amorphous Si56Ta34Al10 oxynitride with 36% N by ML-hybrid DFT (HSE06) (remark: a learned potential made the glass) -> predicted bandgap with tail states 3.36 eV